Predictions of a model fitted to DFT.

junction between Zn0.8125Cd0.1875S0.625Te0.375 and Al0.5Ga0.5As0.6875P0.3125, coherently strained to (001)-oriented Si0.25Ge0.75 by ML-HSE06 + spin-orbit coupling (remark: this method failed a lab check) → CBM of the second layer relative to the first layer 0.2 eV
Sr3CaNi2Mo2O12 (P1) by ML-r2SCAN+U → B_0 152 GPa
Al (R-3m), arsenic dissolved at low concentration by ML-r2SCAN+rVV10 → enthalpy of solution from the pure element 0.7 eV
two-layer LaOI by ML-r2SCAN+rVV10 (remark: this method failed a lab check) → W_sep 0.26 J/m²
Mg3CoFeS5 (P1) by ML-r²SCAN → hole effective mass 9 m₀
ML MoSSe (Se side down)/RhTe2 by ML-r2SCAN+rVV10 → unrelaxed work of separation W_sep 0.3 J/m²
ML BiOI/VSe2 by ML-r2SCAN+rVV10 → unrelaxed work of separation W_sep 0.2 J/m²
FeSbF8 (P21/m) by ML-r2SCAN+rVV10 → hole effective mass 18 m₀
BaCa2V2O8 (R-3) by ML-r²SCAN → B_0 86 GPa
TlScO2 (R32) by ML-r²SCAN → modulus of rigidity (G) 40 GPa
CuTi3N2 (P63/mmc) by ML-r2SCAN, quasi-harmonic to first order → r²SCAN orientation-averaged coefficient of linear thermal expansion at 300 K 8 10⁻⁶/K
Hf (P63/mmc), lanthanum dissolved at low concentration by ML-r²SCAN → enthalpy of solution from the pure element 1.1 eV
CaSnO3/LaAl0.25Lu0.75O3 on BiScO3(001) by an ML model of a dielectric-dependent hybrid + spin-orbit coupling (remark: this method failed a lab check) → VBM of the first layer relative to the second layer -1.3 eV
SrHf2O5 (C2/m) by ML-HSE → ε_inf 3.6
YCs2O4 (P21/m), point defect N_O by ML-HSE (remark: further charges may be stable) → transition level ε(0/-) measured from the VBM 2.5 eV
Sr2(O2)Br3 (C2/m) by ML-r2SCAN+rVV10 → hole effective mass 12 m₀